Task: estimate the ML-HSE06+SOC result for In0.6875Ga0.3125As/In0.875Al0.125As on InP(001) (remark: this method failed a lab check).
Answer: electron barrier from the first layer into the second 0.1 eV

Q: What does ML-HSE06+SOC give for the InAsSb (Sb fraction 0.25)/Cd0.625Mg0.375S0.5Se0.5 heterojunction (substrate: InP0.875Sb0.125(001)) (remark: this method failed a lab check)?
A: The electron barrier from the first layer into the second is 0.5 eV.

Q: What does ML-HSE06+SOC give for the GaSb/InAlSb (In fraction 0.25) heterojunction (substrate: AlP0.125Sb0.875(110)) (remark: this method failed a lab check)?
A: The electron barrier from the first layer into the second is 0.2 eV.

Task: estimate the ML-HSE06+SOC result for InAs/In0.0625Ga0.9375Sb on InAs0.9375P0.0625(110) (remark: this method failed a lab check).
Answer: electron barrier from the first layer into the second 0.9 eV

Q: What does ML-HSE06+SOC give for the GaAsP (P fraction 0.125)/AlAsSb (Sb fraction 0.1875) heterojunction (substrate: GaAs(001)) (remark: this method failed a lab check)?
A: The electron barrier from the first layer into the second is -0.1 eV.

Task: estimate the ML-HSE06+SOC result for the In0.0625Ga0.9375As0.625P0.375/Al0.5Ga0.5As0.8125Sb0.1875 heterojunction (substrate: AlAs(110)) (remark: this method failed a lab check).
Answer: electron barrier from the first layer into the second 0.2 eV

Q: What does ML-HSE06+SOC give for the CdTe/Hg0.375Cd0.625S0.25Te0.75 heterojunction (substrate: InSb(110)) (remark: this method failed a lab check)?
A: The electron barrier from the first layer into the second is -0.8 eV.

Q: What does ML-HSE06+SOC give for the CdMgSe (Cd fraction 0.0625)/In0.625Ga0.375As0.625Sb0.375 heterojunction (substrate: ZnTe(110)) (remark: this method failed a lab check)?
A: The electron barrier from the first layer into the second is -0.9 eV.

Task: estimate the ML-HSE06+SOC result for ZnS0.3125Se0.6875/GaAs0.6875P0.3125 on GaAs(001) (remark: this method failed a lab check).
Answer: electron barrier from the first layer into the second 0.0 eV

Q: What does ML-HSE06+SOC give for Al0.4375Ga0.5625Sb/In0.125Ga0.875P on InP(001) (remark: this method failed a lab check)?
A: The electron barrier from the first layer into the second is -0.4 eV.

Q: What does ML-HSE06+SOC give for the InAlP (In fraction 0.0625)/GaP heterojunction (substrate: Al0.375Ga0.625As(001)) (remark: this method failed a lab check)?
A: The electron barrier from the first layer into the second is 0.3 eV.

Task: estimate the ML-HSE06+SOC result for the GaAs/AlAsP (P fraction 0.5) heterojunction (substrate: In0.5Al0.5As(001)) (remark: this method failed a lab check).
Answer: electron barrier from the first layer into the second 0.1 eV

Q: What does ML-HSE06+SOC give for GaSb/Al0.6875Ga0.3125As0.4375Sb0.5625 on InP(001) (remark: this method failed a lab check)?
A: The electron barrier from the first layer into the second is 0.1 eV.

Task: estimate the ML-HSE06+SOC result for Si0.21875Ge0.78125/Si0.03125Ge0.96875 on Ge(110) (remark: this method failed a lab check).
Answer: electron barrier from the first layer into the second 0.0 eV

Q: What does ML-HSE06+SOC give for the InAs/Al0.75Ga0.25As0.625Sb0.375 heterojunction (substrate: InP(001)) (remark: this method failed a lab check)?
A: The electron barrier from the first layer into the second is 1.1 eV.

Task: estimate the ML-HSE06+SOC result for the InGaAs (In fraction 0.125)/GaAsSb (Sb fraction 0.25) heterojunction (substrate: Ge(110)) (remark: this method failed a lab check).
Answer: electron barrier from the first layer into the second 0.2 eV

Q: What does ML-HSE06+SOC give for the CdSSe (Se fraction 0.375)/GaAsSb (Sb fraction 0.3125) heterojunction (substrate: GaSb(001)) (remark: this method failed a lab check)?
A: The electron barrier from the first layer into the second is 0.0 eV.

Task: estimate the ML-HSE06+SOC result for Al0.8125Ga0.1875Sb/Al0.3125Ga0.6875Sb on GaSb(110) (remark: this method failed a lab check).
Answer: electron barrier from the first layer into the second -0.2 eV

Task: estimate the ML-HSE06+SOC result for the Ge/SiGe (Ge fraction 0.4375) heterojunction (substrate: Si0.5Ge0.5(001)) (remark: this method failed a lab check).
Answer: electron barrier from the first layer into the second -0.3 eV

Task: estimate the ML-HSE06+SOC result for AlAs0.9375P0.0625/Zn0.8125Cd0.1875S0.5625Te0.4375 on ZnTe(001) (remark: this method failed a lab check).
Answer: electron barrier from the first layer into the second 0.0 eV

Task: estimate the ML-HSE06+SOC result for the Ge/ZnMgTe (Zn fraction 0.625) heterojunction (substrate: ZnTe(001)) (remark: this method failed a lab check).
Answer: electron barrier from the first layer into the second 1.4 eV

Q: What does ML-HSE06+SOC give for the SiGe (Ge fraction 0.90625)/ZnSe heterojunction (substrate: Si(001)) (remark: this method failed a lab check)?
A: The electron barrier from the first layer into the second is 0.0 eV.

Task: estimate the ML-HSE06+SOC result for the GaN/InGaN (In fraction 0.3125) heterojunction (substrate: Al0.625Ga0.375N(0001)) (remark: this method failed a lab check).
Answer: electron barrier from the first layer into the second -0.9 eV

Task: estimate the ML-HSE06+SOC result for the HgCdSe (Hg fraction 0.375)/Al0.5625Ga0.4375As0.375Sb0.625 heterojunction (substrate: InP(001)) (remark: this method failed a lab check).
Answer: electron barrier from the first layer into the second 1.5 eV